Machine-learning estimates, not calculations

NiMnSb(110) (F$\bar{4}$3m) on Al$_2$O$_3$(0001) (R$\bar{3}$c) by estimated r2SCAN+rVV10 (remark: this method failed a lab check: work of separation) → interfacial work of separation 1.3 J/m²
Cs$_2$TeBr$_6$(100) (Fm$\bar{3}$m) on SrO$_2$(001) (I4/mmm) by estimated r2SCAN+rVV10 → interfacial work of separation 0.17 J/m²
P21212 Pd7Se4(010) on I4/m Ga2Te5(100) by estimated r2SCAN+rVV10 (remark: this method failed a lab check: work of separation) → interfacial work of separation 1.02 J/m²
Ir(001) in contact with Mg-terminated MgB$_2$(0001) by estimated r2SCAN+rVV10 (remark: this method has passed no lab check, and failed one on pairs that react) → interfacial work of separation 4.55 J/m²
Pm-3m HoTl(111) on P-3m1 SrMg2As2(0001) by estimated r2SCAN+rVV10 (remark: this method failed a lab check: work of separation) → interfacial work of separation 1.3 J/m²
Nb$_3$Pt(100) (Pm$\bar{3}$n) on VRh$_3$(100) (Pm$\bar{3}$m) by estimated r2SCAN+rVV10 → interfacial work of separation 5.58 J/m²
YSi(001) (Cmcm) on MgGeN$_2$(010) (Pna2$_1$) by estimated r2SCAN+rVV10 (remark: this method failed a lab check: work of separation) → interfacial work of separation 1.88 J/m²
TaC(100) (Fm$\bar{3}$m) on CuAlO$_2$(01$\bar{1}$2) (R$\bar{3}$m) by estimated r2SCAN+rVV10 (remark: this method failed a lab check: work of separation) → interfacial work of separation 0.87 J/m²
IrSi(101) (Pnma) on Pt(111) (Fm$\bar{3}$m) by estimated r2SCAN+rVV10 → interfacial work of separation 4.08 J/m²
Fe(110) on IrO2(101) (rutile structure) by estimated r2SCAN+rVV10 (remark: this method has passed no lab check, and failed one on pairs that react) → interfacial work of separation 4.08 J/m²
AlInAs$_2$(112) (P$\bar{4}$m2) [zincblende (110)] on Mg$_2$GeO$_4$(110) (Fd$\bar{3}$m) by estimated r2SCAN+rVV10 → interfacial work of separation 1.86 J/m²
Gd$_2$BiO$_2$(001) (I4/mmm) on Fe$_4$N(100) (Pm$\bar{3}$m) by estimated r2SCAN+rVV10 → interfacial work of separation 3.18 J/m²
P6/mmm FeSn(20-21) on P-6m2 MoP(10-11) by estimated r2SCAN+rVV10 → interfacial work of separation 2.66 J/m²
Pmn21 Cu2CdSiS4(110) on Pnma Mg2SiO4(100) by estimated r2SCAN+rVV10 → interfacial work of separation 0.84 J/m²
Ta$_2$AlC(0001) (P6$_3$/mmc) on La$_2$O$_3$(01$\bar{1}$1) (P$\bar{3}$m1) by estimated r2SCAN+rVV10 (remark: this method failed a lab check: work of separation) → interfacial work of separation 1.8 J/m²
CsICl$_2$(10$\bar{1}$1) (R$\bar{3}$m) on LiOH(001) (P4/nmm) by estimated r2SCAN+rVV10 → interfacial work of separation 0.2 J/m²
ThN(100) (Fm$\bar{3}$m) on LuRh$_2$(110) (Fd$\bar{3}$m) by estimated r2SCAN+rVV10 → interfacial work of separation 3.49 J/m²
CuAl$_2$(101) (I4/mcm) on Ti(10$\bar{1}$0) (P6$_3$/mmc) by estimated r2SCAN+rVV10 → interfacial work of separation 3.68 J/m²
RuSi(110) (P2$_1$3) on MnO(100) (Fm$\bar{3}$m) by estimated r2SCAN+rVV10 → interfacial work of separation 1.57 J/m²
TbMg(110) (Pm$\bar{3}$m) on Ir(110) (Fm$\bar{3}$m) by estimated r2SCAN+rVV10 → interfacial work of separation 4.69 J/m²
Mo$_2$N(101) (I4$_1$/amd) on As$_2$O$_5$(100) (P2$_1$2$_1$2$_1$) by estimated r2SCAN+rVV10 (remark: this method failed a lab check: work of separation) → interfacial work of separation 4.21 J/m²
P213 CoSi(100) on Pm-3m NbO(100) by estimated r2SCAN+rVV10 → interfacial work of separation 4.34 J/m²
ScPd$_3$(110) (Pm$\bar{3}$m) on ThO$_2$(110) (Fm$\bar{3}$m) by estimated r2SCAN+rVV10 (remark: this method failed a lab check: work of separation) → interfacial work of separation 2.14 J/m²
Pd$_4$S(001) (P$\bar{4}$2$_1$c) on Bi$_2$Te$_2$Se(0001) (R$\bar{3}$m) by estimated r2SCAN+rVV10 (remark: this method failed a lab check: work of separation) → interfacial work of separation 1.52 J/m²